Estimates, from a fitted model

# ML-estimated band-gap energy [eV]; ML-estimated room-temperature thermal conductivity [W m⁻¹ K⁻¹]; ML-estimated compression modulus [GPa]
CaEuSbF: 1.1 1.74 44.7
Na₂Cd(SiSe₃)₂: 2.7 0.83 25.3
TiCdW₃O₁₂: 3.3 1.80 95
GeB4C4: 2.4 31.2 191
CsRbCl₂: 8.1 0.92 17.1
In₄Si₃O₁₂: 4.7 5.9 163
CsCrP2O7: 3.2 2.77 55
NaV2PS10: 1.4 1.51 18.7